lithium gallium oxide (LiGaO₂) [R3̄m, rhombohedral] / ML-HSE06 / clamped-ion dielectric permittivity ε(∞) 3.35